I-4 ZnAl2Se4(001) on Cmcm Sr2Ta2O7(010); ML-r2SCAN+rVV10 with HSE06 band edges; hole barrier from ZnAl2Se4 into Sr2Ta2O7: 2.73 eV
CsO(011)/Si(100), coincidence cell 2; ML-r2SCAN+rVV10 with HSE06 band edges; hole barrier from CsO into Si: -0.30 eV